Estimated by a model fitted to DFT

formula, method, remark, result
Ho(101̄0) [P6₃/mmc]/W₂B(001) [I4/mcm], ML-predicted r2SCAN+rVV10, -, work per unit area to separate the interface into two free surfaces 4.07 J/m²
Na₄OI₂(001) [I4/mmm]/KCl(100) [Fm3̄m], ML-predicted r2SCAN+rVV10, -, work per unit area to separate the interface into two free surfaces 0.29 J/m²
P63/mcm Y5Si3(0001) on P63/mmc Co(0001), ML-predicted r2SCAN+rVV10, -, work per unit area to separate the interface into two free surfaces 3.2 J/m²
BP(100) [F4̄3m]/PbTe(110) [Fm3̄m], ML-predicted r2SCAN+rVV10, -, work per unit area to separate the interface into two free surfaces 0.9 J/m²
P63/mmc MnBi(10-10) on Cmcm ZrSi2(021), ML-predicted r2SCAN+rVV10, -, work per unit area to separate the interface into two free surfaces 1.37 J/m²
YbIn(100) [Pm3̄m]/ZnTe(100) [F4̄3m], ML-predicted r2SCAN+rVV10, this method failed a lab check: work of separation, work per unit area to separate the interface into two free surfaces 1.57 J/m²
CoSi(110) [P2₁3]/WTe₂(001) [Pmn2₁], ML-predicted r2SCAN+rVV10, -, work per unit area to separate the interface into two free surfaces 0.62 J/m²
Bi₃Se₄(0001) [R3̄m]/Nb₃Te(111) [Pm3̄n], ML-predicted r2SCAN+rVV10, -, work per unit area to separate the interface into two free surfaces 2.87 J/m²
AgMg(110) bonded to quartz-structured SiO₂(0001), ML-predicted r2SCAN+rVV10, this method failed a lab check: a work of adhesion's change between two substrates, reversible work per unit area to separate the interface into two free surfaces 0.28 J/m²
Fm-3m InTe(100) on P-6m2 MoP(0001), ML-predicted r2SCAN+rVV10, -, work per unit area to separate the interface into two free surfaces 2.86 J/m²
Pa(110) [I4/mmm]/NiF₂(101) [P4₂/mnm], ML-predicted r2SCAN+rVV10, this method failed a lab check: work of separation, work per unit area to separate the interface into two free surfaces 1.71 J/m²
Immm CsO(010) on F-43m ZnS(110), ML-predicted r2SCAN+rVV10, -, work per unit area to separate the interface into two free surfaces 0.36 J/m²
ZnF₂(101) [P4₂/mnm]/NdBO₃(011) [Pnma], ML-predicted r2SCAN+rVV10, -, work per unit area to separate the interface into two free surfaces 1.18 J/m²
Ti₅Si₄(101) [P4₁2₁2]/MnF₂(110) [P4₂/mnm], ML-predicted r2SCAN+rVV10, this method failed a lab check: work of separation, work per unit area to separate the interface into two free surfaces 1.63 J/m²
AuSn(101̄0) [P6₃/mmc]/Pt₂Si₃(0001) [P6₃/mmc], ML-predicted r2SCAN+rVV10, -, work per unit area to separate the interface into two free surfaces 1.8 J/m²
P4/mmm FeNi(100) on Pm-3m Ni3Si(100), ML-predicted r2SCAN+rVV10, -, work per unit area to separate the interface into two free surfaces 5.04 J/m²
Pm-3m NdCd(111) on P63/mmc Be(10-11), ML-predicted r2SCAN+rVV10, -, work per unit area to separate the interface into two free surfaces 2.2 J/m²
Al(111) [Fm3̄m]/Ca₂ZnN₂(110) [I4/mmm], ML-predicted r2SCAN+rVV10, this method failed a lab check: work of separation, work per unit area to separate the interface into two free surfaces 1.45 J/m²
FeNi(100) [P4/mmm]/CoGe(110) [C2/m], ML-predicted r2SCAN+rVV10, -, work per unit area to separate the interface into two free surfaces 3.84 J/m²
Pd₇Se₄(110) [P2₁2₁2]/Co₂MnSi(111) [Fm3̄m], ML-predicted r2SCAN+rVV10, -, work per unit area to separate the interface into two free surfaces 3.3 J/m²
LaSe(100) [Fm3̄m]/As(0001) [R3̄m], ML-predicted r2SCAN+rVV10, -, work per unit area to separate the interface into two free surfaces 0.9 J/m²
MgCu₂(110) [Fd3̄m]/LaZn₅(101̄0) [P6/mmm], ML-predicted r2SCAN+rVV10, -, work per unit area to separate the interface into two free surfaces 2.95 J/m²
La(0001) [P6₃/mmc]/CrB₄(001) [Pnnm], ML-predicted r2SCAN+rVV10, -, work per unit area to separate the interface into two free surfaces 3.29 J/m²
Ti₃AlN(100) [Pm3̄m]/K₂Te(110) [Fm3̄m], ML-predicted r2SCAN+rVV10, this method failed a lab check: work of separation, work per unit area to separate the interface into two free surfaces 0.76 J/m²